{"formula": "Cd2LaAlGe2O9", "sg": "P-1, #2", "xc": "ML-r²SCAN", "incompressibility [GPa]": 125}
{"formula": "amorphous Te-Ga-Se (22 at.% Ga and 5 at.% Se, balance Te)", "xc": "ML-r2SCAN+rVV10", "remark": "a learned potential made the glass", "dens. [g/cc]": 5.45}